Estimated by a model fitted to DFT

With estimated r2SCAN+rVV10, we obtain for a film of P4_2/mnm iridium oxide (101) on Pm-3m TbZn(100) a work of separation of 5.6 J/m².
With estimated r2SCAN+rVV10, we obtain for a film of P-6m2 tungsten mononitride (0001) on Pca2_1 hafnium oxide (210) (remark: this method failed a lab check: work of separation) a work of separation of 2.1 J/m².
Calculations on P4/mmm SrNb4O6(001) on Pm-3m ThRh3(110) with estimated r2SCAN+rVV10 yield a work of separation of 2.2 J/m².
Calculations on a film of Fm-3m lanthanum monosulfide (100) on Cmcm Y3Ge4(001) with estimated r2SCAN+rVV10 yield a work of separation of 1.1 J/m².